Surrogate-model predictions

Task: estimate the ML-predicted r²SCAN+rVV10 result for Pm-3m SrMg(100) on Fddd TiSi2(111).
Answer: work of separation 1.86 J/m²

Q: What does ML-predicted r²SCAN+rVV10 give for trigonal HfS2(0001)/wurtz-stannite Cu2HgSiS4(010)?
A: The work of separation is 0.28 J/m².

Q: What does ML-predicted r²SCAN+rVV10 give for P6422 TaSi2(0001) on P63/mmc AuSn(10-11)?
A: The work of separation is 2.21 J/m².

Q: What does ML-predicted r²SCAN+rVV10 give for hexagonal K3As(10-10)/cubic AlAs(110)?
A: The work of separation is 0.39 J/m².

Q: What does ML-predicted r²SCAN+rVV10 give for tetragonal Ni3P(110)/tetragonal Co2B(101)?
A: The work of separation is 3.77 J/m².

Task: estimate the ML-predicted r²SCAN+rVV10 result for Pnma GeS(100) on R3m ZrCl2(0001).
Answer: work of separation 0.24 J/m²

Q: What does ML-predicted r²SCAN+rVV10 give for trigonal TiSe2(0001)/tetragonal TiAlN2(001) [rock salt (100)]?
A: The work of separation is 1.64 J/m².

Q: What does ML-predicted r²SCAN+rVV10 give for orthorhombic V6Si5(010)/body-centered tetragonal In(101)?
A: The work of separation is 2.02 J/m².